Learned estimates of DFT results

With ML-DFT-r2SCAN, we obtain for Sr2HoSbO6 in P21/c (at 300 K) an isotopically pure lattice thermal conductivity of 3.6 W/(m K). Calculations on P6/mmm AlB2(0001) on P-3m1 La2O3(0001) with ML-r2SCAN+rVV10 with HSE06 band edges (remark: this method failed a lab check) yield an electron barrier of 2.04 eV. Calculations on Sr2IrN2 in I4/mmm, No. 139 with ML-DFT-r2SCAN yield a plasma frequency of 1.79 eV. Calculations on amorphous Si–As–Te (15 at.% Si, 12 at.% As and 73 at.% Te) with ML-r2SCAN+rVV10 (remark: a learned potential made the glass) yield a formation energy of 0.07 eV/atom. Calculations on P-4m2 AlInP2(112) [zincblende (110)] on Pm-3m ZrRu(110) with ML-r2SCAN+rVV10 (remark: this method failed a lab check) yield a work of separation of 2.90 J/m². With ML-r2SCAN+rVV10, we obtain for Zr-terminated ZrB2(0001) with a Cu(111) overlayer (remark: this method failed a lab check) a work of separation of 4.09 J/m². Calculations on YF3(111) with a Ga(010) overlayer with ML-r2SCAN+rVV10 (remark: this method failed a lab check) yield a work of separation of 0.42 J/m². With ML-r2SCAN and r2SCAN+rVV10, we obtain for half-Heusler TaIrGe a static dielectric constant of 23.1. With ML-r2SCAN+rVV10, we obtain for amorphous Al–Se (29 at.% Al and 71 at.% Se) (remark: a learned potential made the glass) a density of 3.93 g/cm³. With ML-RPBE, we obtain for YBi12Cu6O14Se6(001) in P4mm, No. 99 an adsorption energy of CO by RPBE of -0.54 eV. Calculations on BaZnSe2 in Pnma, No. 62 with ML-DFT-HSE06 yield a predicted band gap of 2.36 eV. Calculations on Ir vacancy in Zr2CoIrBi2 in Pm with ML-DFT-HSE06 (remark: further charges may be stable) yield a transition level above valence band (+1/0) of 0.90 eV.